Estimated by a model fitted to DFT

zinc-blende SiC, Nb_C–Coᵢ pair by ML-predicted HSE06 -> pairing energy (energy cost of separating the pair) for Nb_C⁺ + Coᵢ⁺ ⇌ (Nb_C–Coᵢ)²⁺ -0.09 eV